Calculated results with some random noise added

4H-SiC, As_Si-F_i complex by approximate HSE06 → charge-conserving binding energy for As_Si(+1) + F_i(+1) → As_Si–F_i(+2) -0.68 eV
Al2O3, N(i) in charge state -1, θ-phase by approximate HSE06 → migration barrier (along [0 1 0]) 1.43 eV
α-quartz SiO2, Ge occupying one Si site with interstitial Li as its nearest neighbour by approximate HSE06 → neutral complex dissociation energy 1.64 eV
β-Ga2O3, nearest-neighbor pair of Li at a Ga site and a Ca_Ga substitution by approximate HSE06 → transition level for 0/-1 relative to the VBM 1.49 eV